ML estimates for materials that may not exist (not first-principles results).

LaAg₃S₃ in R3̄ | ML-r²SCAN | estimated V(∂Eg^dir/∂V) -1.20 eV
Ca₃ScAlSiS₈ in Pc | ML-r2SCAN+rVV10 | estimated V(∂Eg^dir/∂V) 1.25 eV
BaCdS₂ in Cmcm | ML-r2SCAN+rVV10 | estimated V(∂Eg^dir/∂V) -0.69 eV
Rb₄NaCo₂AgF₁₂ in P1 | ML-r2SCAN+U | estimated V(∂Eg^dir/∂V) 1.02 eV
HgBeTe₂ in Pmn2₁ | ML-r2SCAN+rVV10 | estimated V(∂Eg^dir/∂V) -0.52 eV
K₃H₄I₄Cl₃ in Cmmm | ML-r2SCAN+rVV10 | estimated V(∂Eg^dir/∂V) 0.59 eV
RbTb(CO3)2 in C2/c | ML-r²SCAN (remark: 4f levels left out) | estimated V(∂Eg^dir/∂V) -2.22 eV
Y₃AlFeO₇ in C2/m | ML-r²SCAN | estimated V(∂Eg^dir/∂V) 1.84 eV